Estimates for ideal, clean interfaces

We ran ML-predicted r²SCAN+rVV10 on the Pd(110)/W5Si3(110) interface and found that its W_sep is 4.8 J m-2.

We ran ML-predicted r²SCAN+rVV10 on the UO3(110)/LaRhO3(001) interface and found that its W_sep is 2.6 J m-2.

When Pb(111) deposited on YB2(10−11) is calculated with ML-predicted r²SCAN+rVV10 (remark: this method has passed no lab check, and failed one on pairs that react), the W_sep is 1.6 J m-2.

When the Ga4GeO8(201)/NiSi3P4(100) interface is calculated with ML-predicted r²SCAN+rVV10, the W_sep is 0.9 J m-2.

We ran ML-predicted r²SCAN+rVV10 on the TiC(100)/RbNdS2(10-14) interface (remark: this method failed a lab check: work of separation) and found that its W_sep is 0.7 J m-2.

When R-3m RbHoS2(10-11) on P4/nmm CaHBr(001) is calculated with ML-predicted r²SCAN+rVV10, the W_sep is 0.2 J m-2.

When the ZrB2(10-11)/TiO2(101) (P4_2/mnm) interface is calculated with ML-predicted r²SCAN+rVV10 (remark: this method failed a lab check: work of separation), the W_sep is 2.4 J m-2.

When the TaRu(110)/SrAg5(10-10) interface is calculated with ML-predicted r²SCAN+rVV10, the W_sep is 2.6 J m-2.

We ran ML-predicted r²SCAN+rVV10 on the LaPt2(110)/ZnGeP2(110) interface (remark: this method failed a lab check: work of separation) and found that its W_sep is 2.3 J m-2.

We ran ML-predicted r²SCAN+rVV10 on Fm-3m Ni(100) on P63/mmc CaIn2P2(0001) (remark: this method failed a lab check: work of separation) and found that its W_sep is 2.5 J m-2.

We ran ML-predicted r²SCAN+rVV10 on the NaYS2(0001)/AgScSe2(0001) interface and found that its W_sep is 1.4 J m-2.

When the Ta2AlC(0001)/PrN(100) interface is calculated with ML-predicted r²SCAN+rVV10 (remark: this method failed a lab check: work of separation), the W_sep is 2.6 J m-2.